Machine-learning estimates, not calculations

| formula | method | remark | work of separation W_sep [J/m2] |
|---|---|---|---|
| Pt₂Te₃(0001) (R3̄m)/ZrGeO₄(001) (I4₁/a) junction | ML-r2SCAN+rVV10 | this method failed a lab check: work of separation | 0.36 |